All results below come from a machine-learned surrogate that estimates what the named method would give; none is a calculation or measurement. Some random noise has been added.

For a pair made of Li in an interstitial position and Co in an interstitial position in Cu₂O (Pn3̄m), the association energy (neutral pair from neutral constituents, positive means attraction) at the ML-HSE06 level of theory is about 1.79 eV.
In the ML-HSE06 description of a pair made of the Mn interstitial and the Mo interstitial in quartz-type germanium dioxide, the association energy (positive = bound) for neutral pair from neutral constituents is about 1.7 eV.
With the ML-HSE06 functional, the pair binding energy (neutral defects, > 0 is attractive) for a substitutional H impurity at the O site paired with interstitial Ag in cuprite cuprous oxide works out to 1.6 eV.
According to ML-HSE06, the binding energy Eb (neutral defects, energy released on pairing) for an As_{C}-Be_{Si} pair in 3C-silicon carbide (F-43m, No. 216) equals about 3.48 eV.
The ML-HSE06 prediction for the binding energy E_b for neutral pair from neutral constituents (positive if bound) of Se on Te's site next to interstitial Nb in zinc-blende CdTe (F-43m) is 0.5 eV.
Question: For interstitial Zr adjacent to interstitial vanadium in 2H-WS₂, what is the binding energy (positive if they attract) (between neutral defects) in ML-HSE06? Answer: about 0.6 eV.
Q: What is the ML-HSE06 pair binding energy (neutral defects, positive = bound) for the Sn-Pt pair (Sn_Ca–Pt_i) in fluorite CaF2? A: 1.8 eV.
